ML-r2SCAN+D3 gives Te0.75Ge0.23Si0.02 glass (remark: a learned potential made the glass) an estimated bandgap without tail states of 0.93 eV.
an ML model of the study of a defect (r2SCAN, against HSE06's band edges) gives W_Nb in GeNb2O6 [C2/c] (remark: further charges may be stable) an E_f(defect) at EF = (EV + EC)/2 for the most favorable chemical potentials of -0.68 eV.
ML-r2SCAN+rVV10 with HSE06 band edges gives hexagonal MoS2(0001) covered by cubic SrSe(100) a VBO (SrSe − MoS2) of 0.56 eV.
ML-r2SCAN+rVV10 gives CrBa2SbS5 [Pnma] a hole eff. mass of 4.4 m_0.
ML-r2SCAN+rVV10 gives amorphous Si62Zn20Ba12Ta6 oxide (remark: a learned potential made the glass) a gravimetric density of 3.59 g/cm^3.
ML-r2SCAN+rVV10 with HSE06 band edges gives monoclinic TaON(11-1) covered by rhombohedral BaSnF6(11-20) a VBO (BaSnF6 − TaON) of -4.55 eV.
ML-r2SCAN+rVV10 predicts that amorphous Ti74Zr14Hf12 oxide (remark: a learned potential made the glass) has a gravimetric density of 4.92 g/cm^3.
ML-hybrid DFT (HSE06) gives ordered In0.5Al1.5O3 (211) [Pbcn] (from the bulk band edges) an ionization potential of 8.53 eV.
ML-DFT (r2SCAN) gives the crystalline MoTa–amorphous Al2O3 interface, with 7 interfacial O atoms per nm² (remark: a learned potential made the glass) an ideal work of separation with unrelaxed surfaces of 1.75 J/m².
ML-DFT (r2SCAN) gives Be2Co3Tm [Cmm2] a B0 of 136 GPa.
ML-r2SCAN+rVV10 predicts that Ag2CdS4C4N4 [P-1] has a B0 of 18.7 GPa.
ML-DFT (r2SCAN) predicts that Ni3LaS2N4 (001) [Cm] has a work function of 4.40 eV.
ML-r2SCAN with HSE06 band edges predicts that O_i in MnZnO2 [Pna21] (at the defect's most favorable μ limit) (remark: further charges may be stable) has a defect formation energy with EF halfway between the VBM and CBM of 2.32 eV.
an ML model of a dielectric-dependent hybrid+SOC gives β-Al0.5In0.25Ga1.25O3/β-Al1.25In0.5Ga0.25O3, (001) orientation, at the in-plane lattice constant of β-Lu2O3 (remark: this method failed a lab check) a CBO (β-Al1.25In0.5Ga0.25O3 − β-Al0.5In0.25Ga1.25O3) of 0.28 eV.
ML-DFT (r2SCAN) predicts that the dilute limit of Ti doping in Ir (iridium) [Fm-3m] has a heat of solution ΔH_sol from the pure element of -2.86 eV.
ML-DFT (r2SCAN) predicts that the (001) surface of Sc2Ge5 [C2/m] has a work function of 4.85 eV.